ML-r²SCAN+rVV10 predicts that BaSrSi2SnSe7 (Pmmn) has a conduction-band effective mass of 0.80 m_0. ML-r²SCAN gives AgF₆KPb (R3̄m, no. 166) a conduction-band effective mass of 0.87 m_0. ML-r²SCAN gives Sc4O4S3 (Amm2) a conduction-band effective mass of 0.40 m_0. ML-r²SCAN gives Br₂F₄SeTl₂ (P2, no. 3) a conduction-band effective mass of 1.10 m_0. ML-r²SCAN gives Er₃S₆Sc (P2₁/m, no. 11) a conduction-band effective mass of 0.79 m_0. ML-HSE06 with spin-orbit coupling where it matters predicts that Cs₂I₆O₁₈Pd (R3̄, no. 148) has a conduction-band effective mass of 9.9 m_0. ML-HSE06 with spin-orbit coupling where it matters, over all directions predicts that Er₃O₁₄YZr₄ (P1̄, no. 2) has a conduction-band effective mass of 1.18 m_0. ML-r²SCAN gives K₂NpO₆Pa (I4/mmm, no. 139) a conduction-band effective mass of 9.2 m_0. ML-r²SCAN+rVV10 gives At₂Sr (P3̄m1, no. 164) a conduction-band effective mass of 0.34 m_0. ML-r²SCAN+rVV10 predicts that C₁₂H₁₃N₂O₈V (P1̄, no. 2) has a conduction-band effective mass of 7.8 m_0. ML-r²SCAN gives Ba₅F₁₆In₂ (Ccce, no. 68) a conduction-band effective mass of 0.73 m_0. ML-r²SCAN+rVV10 predicts that ordered K₁.₅Rb₁.₅Ga₃Cu₃BiO₁₀ (P2₁/c, no. 14) has a conduction-band effective mass of 5.0 m_0. ML-r²SCAN predicts that NaPb2IO6 (I212121) has a conduction-band effective mass of 1.09 m_0. ML-r²SCAN+rVV10 gives C₅H₂Cl₂N₄ (P2₁2₁2₁, no. 19) a conduction-band effective mass of 6.4 m_0. ML-r²SCAN+rVV10 gives In2ThCl6 (Cccm) a conduction-band effective mass of 7.8 m_0. ML-r²SCAN+rVV10 predicts that NaPaSTe₂ (Cmcm, no. 63) has a conduction-band effective mass of 7.5 m_0. ML-r²SCAN+U predicts that Mn3AgGe6OF19 (P-1) has a conduction-band effective mass of 1.88 m_0. ML-r²SCAN predicts that ClLaO₃Se (Pnma, no. 62) has a conduction-band effective mass of 6.5 m_0. ML-r²SCAN+rVV10 gives In₂RaS₄ (P1̄, no. 2) a conduction-band effective mass of 0.30 m_0. ML-r²SCAN+rVV10 gives Y2MgO2Se2 (R-3m) a conduction-band effective mass of 0.74 m_0. ML-r²SCAN+rVV10 predicts that Ag₂K₂S₄Zr (C2/m, no. 12) has a conduction-band effective mass of 0.63 m_0. ML-r²SCAN+rVV10 predicts that ordered Cs₀.₅Rb₀.₅AgCl₂ (P3₂, no. 145) has a conduction-band effective mass of 0.45 m_0. ML-r²SCAN+rVV10 predicts that Cd₃Cl₈Na₂ (C2/m, no. 12) has a conduction-band effective mass of 0.43 m_0. ML-r²SCAN+rVV10 predicts that O₃S₂Sr₆Te (C2/m, no. 12) has a conduction-band effective mass of 0.50 m_0. ML-r²SCAN+rVV10, without spin-orbit coupling, over all directions gives ordered Cs₀.₅Rb₀.₅CaYTe₃ (P1̄, no. 2) a conduction-band effective mass of 0.53 m_0. ML-r²SCAN+rVV10 predicts that C₁₈H₁₄N₄O₂ (P1̄, no. 2) has a conduction-band effective mass of 5.1 m_0. ML-r²SCAN gives B₁₂H₁₂IK₃ (P2₁, no. 4) a conduction-band effective mass of 0.56 m_0. ML-r²SCAN+U gives Ca₂CuNi₅O₁₀ (P2/c, no. 13) a conduction-band effective mass of 2.44 m_0. ML-r²SCAN gives Ca2NaF6 (P-1) a conduction-band effective mass of 13.6 m_0. ML-r²SCAN+rVV10 predicts that Na2TiHgI8 (R-3) has a conduction-band effective mass of 2.8 m_0. ML-r²SCAN+U gives Ge₃Mo₃O₁₈SbSc₂ (P1, no. 1) a conduction-band effective mass of 6.0 m_0. ML-r²SCAN+rVV10 predicts that Au₂I₁₀RbTa₃ (P3̄m1, no. 164) has a conduction-band effective mass of 1.84 m_0.